Estimates, from a fitted model

# ML-estimated static permittivity; ML-estimated enthalpy of formation [eV atom⁻¹]; ML-estimated Debye temperature [kelvins]
PbTi0.4Hf0.6O3 277 -2.64 295
RbLiP2H2O7 5.6 -2.23 353
SbCo3Se6 21.2 -0.37 276
Dy3AsI12 7.5 -1.13 116
KO8Ta3 35.3 -3.00 349
Li2GeMnO4 (Pc) 7.8 -2.22 495
HgBrO3 12.1 -0.23 178
Bi10Cd2La6O28Si 36.7 -2.21 277
GaN0.96O0.04 9.8 -0.76 618
Ni2Sr3Ta4O15 24.1 -2.91 413
Ba2LaNbS6 36.1 -1.98 248
NdAs3O9 (C2221) 9.6 -2.00 377
CdZnO2 (Fm-3m) 19.0 -1.52 395
Ca3Ta6Tl4O24 28.9 -2.59 365
Ba2LaNb3O11 59 -3.24 400
InGa3(BO3)4 10.4 -2.44 609
EuOCl0.1Br0.9 11.2 -2.94 232
Nd0.95La0.05TiTaO6 43.6 -3.42 445
Cu3Ni0.98Co0.02O4 11.6 -0.91 396
NdH24Ru4I3N8O8 5.9 -0.64 249
Ge0.6Ti1.4O4 (Pbcn) 41.9 -2.86 711
PbSiTeSe6 29.3 -0.27 164
Ba2HoNb0.96Ta0.04Ce0.018O6.036 39.6 -3.44 434
Mg2ScNbO6 17.5 -3.26 614